Estimates, from a fitted model

Columns: ML-estimated Debye θ [K]; ML-estimated modulus of rigidity [GPa]; ML-estimated melting temperature [kelvins]; ML-estimated formation enthalpy [eV/at.]; ML-estimated mean atomic volume [Å³]
TmNi₂B₅C = 570 104 2019 -0.47 9.20
LuFe₃ = 330 60 1695 -0.14 14.90
Ni₂TaO = 330 82 1759 -0.96 11.32
Sn₄C = 230 29.0 721 0.30 25.5
Ni₂TeO = 250 30.3 1306 -0.61 14.05
Sc₂Co₂₁B₆ = 460 91 1555 -0.28 10.31
Na₀.₅₁Ag₀.₀₉CoO₂ = 410 43.3 1369 -1.40 10.39
Mo₀.₈₈Fe₀.₁₂ = 440 113 2231 0.02 15.12
SbAu₂ = 170 24.2 878 -0.02 20.0
Ba₀.₈₉Ir₃.₅Pd₀.₅P₁₂ = 390 83 1711 -0.73 16.60
CuSbSeO = 270 32.2 1047 -0.71 16.89
Re0.2Mo0.8B2 = 720 206 2389 -0.42 8.84
KSi3Ga = 400 30.9 942 -0.12 21.7
Mg₃Cr₂(GeO₄)₃ = 630 81 2019 -2.48 10.39
TlNi₂Se₃ = 180 18.8 1009 -0.35 20.6
LiCoP = 430 49.3 1322 -0.69 12.88